compound & symmetry & theory & remark & highest optical phonon frequency at Γ [cm-1] \\
\hline
monoclinic AgCu$_3$Al$_{20}$Te$_{32}$ & C2 & ML-r²SCAN & without LO-TO splitting & 371 \\
monoclinic Ga$_2$ZnSiO$_6$ & C2/c & ML-r²SCAN & without LO-TO splitting & 1018 \\
triclinic VCl$_3$ & P$\bar{1}$ & ML-r2SCAN+rVV10 & without LO-TO splitting & 371 \\
Hg3ZnSe4 & P-43m & ML-r2SCAN+rVV10 & without LO-TO splitting & 198 \\
triclinic Np$_3$FeK$_2$O$_{12}$ & P$\bar{1}$ & ML-r2SCAN+U & without LO-TO splitting & 827 \\
monoclinic SnRhNb & Cm & ML-r²SCAN & without LO-TO splitting & 230 \\
Lu6TaSbO14 & P-1 & ML-r²SCAN & without LO-TO splitting & 817 \\
monoclinic NbAlCaO$_5$ & C2/c & ML-r²SCAN & without LO-TO splitting & 919 \\